Machine-learning estimates, not calculations

β-Si3N4 in P63/m, nearest-neighbor pair of substitutional S on the N sublattice and Ba in place of one Si atom by ML-HSE06 → binding energy, neutral complex from neutral partners 4.61 eV
wurtzite GaN, In on the Ga site next to an extra, interstitial Fe atom by ML-predicted HSE06 (remark: shallow levels aren't counted) → +2/+1 thermodynamic level (from VBM) 0.88 eV